{"compound": "film of cubic C (100) on hexagonal MoS2 (0001)", "method": "ML-r2SCAN+rVV10", "remark": "this method failed a lab check", "work of separation [J/m²]": 0.48}
{"compound": "In0.0625Ga0.9375As0.8125P0.1875/AlP heterostructure, strained to In0.125Al0.875As (001)", "method": "ML-HSE06 + spin-orbit coupling", "remark": "this method failed a lab check", "hole barrier from the first layer into the second [eV]": 0.81}
{"compound": "Co2FeSbO6", "space_group": "R3", "method": "ML-r2SCAN+U", "bulk modulus [GPa]": 188}
{"compound": "Bi2Fe2O5", "space_group": "Pna21", "method": "ML-HSE06", "predicted band gap [eV]": 1.69}
{"compound": "Na3GaN2", "space_group": "P21/c", "system": "(100) surface", "method": "ML-r2SCAN+rVV10", "ionization potential [eV]": 2.44}
{"compound": "Al38Ge39Sb16Se7 glass", "method": "ML-r2SCAN+rVV10", "remark": "a learned potential made the glass", "formation energy [eV/atom]": -0.12}
{"compound": "ErAgS2", "space_group": "I41md", "system": "V_Ag", "method": "ML-r2SCAN with HSE06 band edges", "remark": "further charges may be stable; 4f levels left out", "transition level above valence band (0/-1) [eV]": 0.02}
{"compound": "Er2HfS5", "space_group": "Pnma", "system": "As_S, defect formation energy minimized over growth conditions", "method": "ML-r2SCAN with HSE06 band edges", "remark": "further charges may be stable", "formation energy with Fermi level in mid gap [eV]": 1.25}
{"compound": "crystalline Ru3Rh on amorphous HfO2", "method": "ML-r²SCAN", "remark": "a learned potential made the glass", "unrelaxed work of separation [J/m²]": 1.47}
{"compound": "Na11CdP3Se12S2", "space_group": "Pmn21", "method": "ML-r²SCAN", "hole mass [m_e]": 2.65}
{"compound": "Si1−xGex (x = 0.28125)/Ge heterostructure, strained to ZnSe (001)", "method": "ML-HSE06 + spin-orbit coupling", "remark": "this method failed a lab check", "hole barrier from the first layer into the second [eV]": -0.50}
{"compound": "CaK3Rh5", "space_group": "Cmcm", "method": "ML-r²SCAN", "shear modulus [GPa]": 16.4}
{"compound": "LaSiAsO6", "space_group": "P-6c2", "method": "ML-r²SCAN", "hole mass [m_e]": 2.93}
{"compound": "BeIn2S4", "space_group": "P-3m1", "method": "ML-r²SCAN", "electronic permittivity by r2SCAN": 5.67}
{"compound": "amorphous In27Zn26Co25Sn22 oxide", "method": "ML-r2SCAN+rVV10", "remark": "a learned potential made the glass", "formation energy [eV/atom]": -1.74}
{"compound": "Ca3Si4GeS9", "space_group": "P3", "method": "ML-r²SCAN", "mean lattice thermal conductivity with one isotope of each element at 300 K by the Boltzmann equation in r2SCAN [W/(m K)]": 0.87}
{"compound": "Ta/SiGe (110) contact", "method": "ML-r2SCAN with HSE06 band edges", "remark": "this method failed a lab check", "electron barrier [eV]": 0.62}
{"compound": "Y2Ca2O5", "space_group": "Pna21", "method": "ML-r²SCAN", "mean electron effective mass [electron masses]": 0.75}
{"compound": "Ba4Zn3GeF16", "space_group": "P1", "system": "interstitial Ge", "method": "ML-DD-RSH-CAM", "remark": "further charges may be stable", "transition level above valence band (+1/0) [eV]": 4.79}
{"compound": "InAs1−xPx (x = 0.75)/AlAs1−xSbx (x = 0.5) heterostructure, strained to AlAs0.375Sb0.625 (001)", "method": "ML-HSE06 + spin-orbit coupling", "remark": "this method failed a lab check", "electron barrier from the first layer into the second [eV]": 0.74}
{"compound": "ScLaIn2", "space_group": "P4/mmm", "method": "ML-r²SCAN", "formation energy [eV per atom]": -0.57}
{"compound": "In0.375Al0.1875Ga0.4375As/InAs heterostructure, strained to InP (001)", "method": "ML-HSE06 + spin-orbit coupling", "remark": "this method failed a lab check", "electron barrier from the first layer into the second [eV]": -0.41}
{"compound": "K2Co2PdO6", "space_group": "C2/m", "method": "ML-r2SCAN+U", "mean electron effective mass [electron masses]": 2.76}
{"compound": "Ta8MoZn2Sn", "space_group": "P42/mmc", "system": "(110) slab", "method": "ML-r²SCAN", "surface energy [J/m²]": 2.29}